Machine-learning estimates, not calculations

Compound & Functional & Remark & Result \\
\hline
cubic BAs (111)A/rhombohedral NaLuS$_2$ (0001) & ML-r2SCAN+rVV10 & - & work of separation per unit area 0.32 J m⁻² \\
PtCoO$_2$ (01−12) with a Mg (0001) overlayer & ML-r2SCAN+rVV10 & this method has passed no lab check, and failed one on pairs that react & interface separation energy 2.65 J m⁻² \\
rhombohedral B$_6$O (0001)/orthorhombic PdF$_4$ (010) & ML-r2SCAN+rVV10 & - & work of separation per unit area 6.97 J m⁻² \\
cubic LaMg (111)/tetragonal CrO$_2$ (110) & ML-r2SCAN+rVV10 & - & work of separation per unit area 3.45 J m⁻² \\
hexagonal Mg (0001)/cubic Co$_2$MnGa (110) & ML-r2SCAN+rVV10 & - & work of separation per unit area 2.5 J m⁻² \\
cubic Nb$_3$Sn (111)/trigonal IrGe$_4$ (10-10) & ML-r2SCAN+rVV10 & - & work of separation per unit area 3.38 J m⁻² \\
VB (111) with a Rh (001) overlayer & ML-r2SCAN+rVV10 & this method has passed no lab check, and failed one on pairs that react & interface separation energy 5.86 J m⁻² \\
Fd-3m LaRh2(100) on I4/mmm In(001) & ML-r2SCAN+rVV10 & - & work of separation per unit area 2.6 J m⁻² \\